Estimates from a network trained on simulations for known or invented materials

AlP/Ge on GaAs(110) by ML-HSE06+SOC (remark: this method failed a lab check) => CBO (Ge relative to AlP) 0.3 eV
ZnTe0.0625Se0.9375/Ga0.25Al0.75P on ZnTe(001) by ML-HSE06+SOC (remark: this method failed a lab check) => CBO (Al0.75Ga0.25P relative to ZnSe0.9375Te0.0625) -0.1 eV
Ga0.625Al0.375P/Al0.875Ga0.125As0.625P0.375 on Al0.4375Ga0.5625P(001) by ML-HSE06+SOC (remark: this method failed a lab check) => CBO (Al0.875Ga0.125As0.625P0.375 relative to Al0.375Ga0.625P) -0.3 eV
GaP0.25As0.75/GaAs on InP(001) by ML-HSE06+SOC (remark: this method failed a lab check) => CBO (GaAs relative to GaAs0.75P0.25) -0.1 eV
Ga0.25In0.75As/InP on GaAs(110) by ML-HSE06+SOC (remark: this method failed a lab check) => CBO (InP relative to In0.75Ga0.25As) 0.4 eV
GaSb/GaP on GaAs(001) by ML-HSE06+SOC (remark: this method failed a lab check) => CBO (GaP relative to GaSb) -0.1 eV
In0.0625Al0.9375As0.25Sb0.75/In0.3125Al0.6875As on AlAs0.3125Sb0.6875(001) by ML-HSE06+SOC (remark: this method failed a lab check) => CBO (In0.3125Al0.6875As relative to In0.0625Al0.9375As0.25Sb0.75) -0.4 eV
AlP/Ga0.875In0.125P on InP(001) by ML-HSE06+SOC (remark: this method failed a lab check) => CBO (In0.125Ga0.875P relative to AlP) 0.2 eV
Ga0.8125Al0.1875As/ZnTe0.625Se0.375 on GaSb(001) by ML-HSE06+SOC (remark: this method failed a lab check) => CBO (ZnSe0.375Te0.625 relative to Al0.1875Ga0.8125As) 0.7 eV
In0.625Ga0.375As0.1875P0.8125/Ga0.0625In0.9375P on InP(001) by ML-HSE06+SOC (remark: this method failed a lab check) => CBO (In0.9375Ga0.0625P relative to In0.625Ga0.375As0.1875P0.8125) 0.0 eV
In0.375Al0.5Ga0.125As0.5625P0.4375/GaSb0.1875P0.8125 on Ge(110) by ML-HSE06+SOC (remark: this method failed a lab check) => CBO (GaP0.8125Sb0.1875 relative to In0.375Al0.5Ga0.125As0.5625P0.4375) 0.1 eV
Hg0.0625Cd0.0625Mg0.875S/GaP0.6875As0.3125 on GaAs(001) by ML-HSE06+SOC (remark: this method failed a lab check) => CBO (GaAs0.3125P0.6875 relative to Hg0.0625Cd0.0625Mg0.875S) 0.0 eV
Ge0.84375Si0.15625/Ge0.59375Si0.40625 on Si0.25Ge0.75(001) by ML-HSE06+SOC (remark: this method failed a lab check) => CBO (Si0.40625Ge0.59375 relative to Si0.15625Ge0.84375) -0.2 eV
InP/Ga0.8125In0.1875Sb on InAs(001) by ML-HSE06+SOC (remark: this method failed a lab check) => CBO (In0.1875Ga0.8125Sb relative to InP) 0.4 eV
Al0.625In0.375As/GaAs on GaAs(001) by ML-HSE06+SOC (remark: this method failed a lab check) => CBO (GaAs relative to In0.375Al0.625As) -0.2 eV
In0.5Ga0.5As/AlAs0.5625Sb0.4375 on InP(110) by ML-HSE06+SOC (remark: this method failed a lab check) => CBO (AlAs0.5625Sb0.4375 relative to In0.5Ga0.5As) 0.8 eV
AlP/Al0.625Ga0.375P on GaAs0.5625P0.4375(001) by ML-HSE06+SOC (remark: this method failed a lab check) => CBO (Al0.625Ga0.375P relative to AlP) 0.2 eV
In0.875Ga0.125As0.875P0.125/In0.6875Al0.3125As0.375P0.625 on InAs0.75P0.25(110) by ML-HSE06+SOC (remark: this method failed a lab check) => CBO (In0.6875Al0.3125As0.375P0.625 relative to In0.875Ga0.125As0.875P0.125) 0.4 eV
GaAs/In0.4375Al0.3125Ga0.25P on AlAs0.4375P0.5625(001) by ML-HSE06+SOC (remark: this method failed a lab check) => CBO (In0.4375Al0.3125Ga0.25P relative to GaAs) 0.0 eV
CdTe/HgSe on CdTe(110) by ML-HSE06+SOC (remark: this method failed a lab check) => CBO (HgSe relative to CdTe) -1.6 eV
In0.0625Ga0.9375As0.8125P0.1875/In0.375Al0.5Ga0.125P on GaAs(001) by ML-HSE06+SOC (remark: this method failed a lab check) => CBO (In0.375Al0.5Ga0.125P relative to In0.0625Ga0.9375As0.8125P0.1875) 0.1 eV
In0.1875Al0.625Ga0.1875As/Al0.6875In0.3125P on AlAs0.9375P0.0625(001) by ML-HSE06+SOC (remark: this method failed a lab check) => CBO (In0.3125Al0.6875P relative to In0.1875Al0.625Ga0.1875As) -0.3 eV
In0.1875Al0.8125As/Hg0.625Zn0.375S0.75Te0.25 on In0.5625Ga0.4375As(001) by ML-HSE06+SOC (remark: this method failed a lab check) => CBO (Hg0.625Zn0.375S0.75Te0.25 relative to In0.1875Al0.8125As) -1.1 eV
Ga0.5Al0.5As/Ga0.5In0.5P on GaAs(110) by ML-HSE06+SOC (remark: this method failed a lab check) => CBO (In0.5Ga0.5P relative to Al0.5Ga0.5As) -0.2 eV